Estimates, from a fitted model

Table. ML-estimated formation enthalpy per atom [eV/atom].
Al<sub>2</sub>ZrO<sub>4</sub>F<sub>2</sub>, -3.74
cesium terbium copper sulfide (Cs<sub>3</sub>Tb<sub>3</sub>CuS<sub>7</sub>), -1.90
zirconium antimonide (Zr<sub>3</sub>Sb), -0.63
B2Te3, 0.06
BiPO, -0.87
ZnGa2, -0.06
Ce-Sn compound Ce<sub>2</sub>Sn, -0.68
samarium yttrium oxide (SmYO<sub>3</sub>), -3.87
ClFeS, -0.81
BaTa2O3(AsO4)2, -2.49
orthorhombic Mg-Al-Ni compound MgAl<sub>4</sub>Ni (Cmcm), -0.30
Co-Al compound CoAl<sub>12</sub>, -0.14
Bi0.87Ir0.13, -0.03
manganic chloride (MnCl<sub>3</sub>), -1.28
NaScSi2S6, -1.31
CuMgO2, -1.92
Ce3P2, -1.40
CaMg(GeO<sub>3</sub>)<sub>2</sub>, -2.60
rubidium cobalt hydride (RbCoH<sub>3</sub>), -0.18
rubidium nickel nitride (RbNiN), -0.13
Gd<sub>0.75</sub>La<sub>0.25</sub>P<sub>3</sub>Pb<sub>3</sub>O<sub>12</sub>, -2.46
barium titanium nickel oxide (BaTi<sub>3</sub>Ni<sub>2</sub>O<sub>9</sub>), -2.79
CaFeSiO<sub>4</sub>F, -2.93
Ti<sub>3</sub>B<sub>4</sub>Ir<sub>2</sub>, -0.94
Nb-In-Ni-Pt compound NbIn<sub>3</sub>Ni<sub>15</sub>Pt<sub>5</sub>, -0.23
C<sub>3</sub>H<sub>4</sub>, -0.02
titanium arsenide (Ti<sub>4</sub>As), -0.57
lithium cobalt fluoride (Li<sub>3</sub>CoF<sub>6</sub>), -2.78
V0.1Co0.9, -0.05
lithium niobium oxide (Li<sub>7</sub>NbO<sub>6</sub>), -2.40
Se<sub>5</sub>Ga<sub>3</sub>, -0.82
sodium platinum oxide (Na<sub>3</sub>Pt<sub>2</sub>O<sub>4</sub>), -1.23